| Formula | Symmetry | Functional | Remark | Result |
|---|---|---|---|---|
| 1L-SnSe/TaS<sub>2</sub> interface | - | ML-r2SCAN+rVV10 with HSE06 band edges | this method failed a lab check | electron barrier height 1.57 eV |
| triclinic Ge3 Hf12 N7 P21 Se1 Ti4 | P1 | ML-r²SCAN | - | predicted band gap 0.00 eV |